Crystal; Symmetry; Functional; Bulk modulus [GPa]
C6H8Br2O4S2; P21/c, #14; ML-r²SCAN+rVV10; 12.9
Ca3SiTeHO3; P-1; ML-r²SCAN+rVV10; 53
InCr2Te4; Fd-3m; ML-r²SCAN+D4; 51.6
CoAu3Zn4; P4/mmm, #123; ML-r2SCAN; 136
PdMg5Pt2; Immm; ML-r2SCAN; 87
LaY2Nb3In6W6; Pm, #6; ML-r2SCAN; 123
LaNi2SnP; P4/nmm, #129; ML-r2SCAN; 119
Zr4BC3; Pm-3m, #221; ML-r2SCAN; 211
Cs3K3LaCl9; P21, #4; ML-r²SCAN+rVV10; 16.8
Y3AlN2; P63/mmc, #194; ML-r²SCAN+rVV10; 110
HfMnRh2; Pbam, #55; ML-r2SCAN; 185
Nd2Cr2FeWO9; Pnma, #62; ML-r2SCAN; 194
CuNbCO5; Pbca; ML-r²SCAN+rVV10; 70
MgCoIrSn; F-43m; ML-r2SCAN; 146
SrNiRuSn2; P4/nmm, #129; ML-r2SCAN; 90
Mg14Cd2Ni3Rh3; P422, #89; ML-r2SCAN; 70
ordered GeSe0.2S0.8; Cm, #8; ML-r2SCAN; 23.0
ordered Zr0.5Ti1.5Si4Ni3; Cmce, #64; ML-r2SCAN; 180
Sr2CoRhAs4; Amm2, #38; ML-r2SCAN; 75
Ta6Tl5Zn8O3; Pca21, #29; ML-r2SCAN; 89
Y2Te2Se; Imm2, #44; ML-r²SCAN+rVV10; 39.9
Al8Zn3Fe12Cu4Pt9; Cm, #8; ML-r2SCAN; 172
AgHf2Se4; P2/m, #10; ML-r²SCAN+rVV10; 56
Ta3Ni3SiP2; P-62m, #189; ML-r2SCAN; 238
YTe2Sb; Cmcm, #63; ML-r²SCAN+rVV10; 47.1
Ga3Te2; P-3m1; ML-r2SCAN; 20.2
SnIn2IrO6; P21/c; ML-r2SCAN; 191
Sr4Nb25O40; P2/m, #10; ML-r2SCAN; 182
LuRuAl; Cmmm, #65; ML-r2SCAN; 122
KErS2; R-3m, #166; ML-r²SCAN+rVV10; 50.9
Sm2(CN2)3; R-3c; ML-r²SCAN+rVV10; 77
K3GeBS5; P-1, #2; ML-r²SCAN+rVV10; 19.1